At the ML-r²SCAN level, Ga₄GeAs₃(100) [P4̄3m] shows an electron work function of 4.78 eV.

At the ML-HSE level, In on S's site in MoS2 [P63/mmc] (remark: further charges may be stable) shows a (0/-1) thermodynamic transition level above the valence band edge of 0.58 eV.

At the ML-r²SCAN level, (Al₂O₃)₀.₃₆₉(Sc₂O₃)₀.₂₇(SiO₂)₀.₃₆₁ glass (remark: a learned potential made the glass) shows a predicted gap with tail states of 4.25 eV.

According to ML-r²SCAN+rVV10, P4₂/nmc ZrO₂(101) on top of Pmc2₁ ScAlN₂(010) [wurtzite (10-10)], fit 2 (remark: this method failed a lab check) has a work of separation W_sep of 1.95 J/m².

According to ML-r²SCAN, the (11-23) surface of Zn3Pt2 [R-3m] has an electron work function of 4.65 eV.

At the ML-r²SCAN+rVV10 level, C₈HCsGa₄O₂ [P1̄] (remark: without LO-TO splitting) shows a top zone-centre optical mode of 2706 cm-1.

At the ML-r²SCAN level, NaCrTiSe4 [P1] shows an effective hole mass of 0.70 m₀.

According to ML-r²SCAN, La₂Ag₂Si₃(130) [Cmcm] has an E_surf of 1.06 J/m².